Estimates for ideal, clean interfaces

[estimated r2SCAN+rVV10] hexagonal NbN (10-10)/BaPbO3 (121) stack (remark: this method failed a lab check: work of separation): work of separation (WoS) = 1.98 J m-2
[estimated r2SCAN+rVV10] CoAl (111)/Pt3Ge2 (100) stack: work of separation (WoS) = 4.12 J m-2
[estimated r2SCAN+rVV10] Rh(001) on Ca-ended CaZrO3(010) (orthorhombic perovskite structure) (remark: this method failed a lab check: a work of adhesion's change between two substrates): interfacial cleavage energy = 1.45 J m-2
[estimated r2SCAN+rVV10] Co2Si (100)/Ba3SnO (110) stack: work of separation (WoS) = 1.65 J m-2
[estimated r2SCAN+rVV10] GdVO4 (100)/LiZnN (110) stack: work of separation (WoS) = 0.92 J m-2
[estimated r2SCAN+rVV10] TaRu (110)/Ti2AlC (0001) stack: work of separation (WoS) = 5.12 J m-2
[estimated r2SCAN+rVV10] ScAl3 (110)/Hf3Ge2 (110) stack: work of separation (WoS) = 3.29 J m-2
[estimated r2SCAN+rVV10] Pm-3m PdCu3(100) on Pm-3n Nb3Sn(110): work of separation (WoS) = 3.98 J m-2
[estimated r2SCAN+rVV10] LaSeF (10-10)/ZnGa2O4 (100) stack: work of separation (WoS) = 1.57 J m-2
[estimated r2SCAN+rVV10] Sb (0001)/AlSb (111)B stack (remark: this method failed a lab check: work of separation): work of separation (WoS) = 0.45 J m-2
[estimated r2SCAN+rVV10] Im-3m W(110) on Cmcm YGe(010): work of separation (WoS) = 3.57 J m-2
[estimated r2SCAN+rVV10] Pm-3m Sc3InN(110) on R-3 Ba2BiSbO6(11-20) (remark: this method failed a lab check: work of separation): work of separation (WoS) = 3.99 J m-2